Estimates, from a fitted model

# ML-estimated highest phonon frequency [wavenumbers]; ML-estimated indentation hardness [GPa]; ML-estimated thermal conductivity λ [W/(m K)]
RbMnN<sub>2</sub> | 1107, 3.46, 4.74
CsBaCO<sub>3</sub>F | 1452, 2.15, 0.97
Ge<sub>0.9</sub>Au<sub>0.1</sub> | 235, 3.32, 14.1
Rb<sub>2</sub>As<sub>3</sub> | 280, 1.55, 0.92
ErMnSi<sub>3</sub>TeO<sub>12</sub> | 1079, 8.5, 3.12
CaCl<sub>6</sub> | 441, 0.63, 1.25
RbAlS<sub>2</sub> | 507, 1.31, 1.66
EuFeTeO | 488, 3.00, 2.19